Learned estimates of DFT results for materials that may not exist (not first-principles results).

We ran ML-PBEsol on the Al₂Sc₉SiSn₆(100) surface in Pc and found that its work function is 4.13 eV.
When Si₀.₅₁N₀.₄₉:H glass (4 at.% H, ρ = 2.383 g/cm³) is calculated with ML-r²SCAN+rVV10 (remark: a learned potential made the glass), the formation energy is -0.76 eV/atom.
When NbO₆Sr₂Zn in P2₁/c is calculated with ML-r2SCAN, the estimated band gap is 0.00 eV.
We ran ML-r2SCAN on the AsCsO₄Pb(301̄) surface in P2₁/m and found that its surface energy is 0.17 J/m².
When I41/amd Sn(100) on P6/mmm NdGa2(0001), fit 2 is calculated with ML-r²SCAN+rVV10 (remark: this method failed a lab check), the work of separation is 2.26 J/m².
We ran ML-r²SCAN, quasi-harmonic to first order on yttrium gallium garnet (Ga₅O₁₂Y₃) and found that its mean linear thermal expansion at 300 K by r2SCAN is 7.1 10⁻⁶/K.
When Cd₂F₁₂Fr₂K₂LaLi in P1 is calculated with ML-r2SCAN, the estimated band gap is 5.10 eV.
We ran ML-HSE06 on LiO₁₂Pu₃Sr₄ in C2/m and found that its estimated band gap is 2.55 eV.
We ran ML-r²SCAN+rVV10 on BiRh₂Si in Pmc2₁ and found that its formation energy is -0.50 eV per atom.
When a dilute Sb solute in Nb in Im-3m is calculated with ML-r2SCAN, the heat of solution from its element is -1.06 eV.
When barium at the aluminum position (Ba_Al) in Al₂GeS in P4̄m2 is calculated with ML-DD-RSH-CAM (remark: further charges may be stable), the transition level above valence band (0/-1) is 0.75 eV.
We ran ML-r2SCAN on a neutral aluminum monovacancy (V_Al) in Al₄La₃Pd₄ in Immm (Al-rich) and found that its formation energy is 1.65 eV.